Machine-learning estimates, not calculations

orthorhombic BiTaO4(010) grown on rhombohedral ZnSnF6(01-12) was studied in surrogate r²SCAN+rVV10, where its work of interfacial separation equals 0.29 J m-2.
Within surrogate r²SCAN+rVV10, the RhSi(110) (FeSi structure)–Ce(111) interface (remark: this method has passed no lab check, and failed one on pairs that react) is found to have a work of separation (WoS) of 3.15 J m-2.
Within surrogate r²SCAN+rVV10, tetragonal CsN3(110) grown on rhombohedral CaGa2As2(10-14) is found to have a work of interfacial separation of 0.2 J m-2.
Cmce Bi2TeO6(010) on I41/a CaMoO4(001) was studied in surrogate r²SCAN+rVV10, where its work of interfacial separation equals 1.13 J m-2.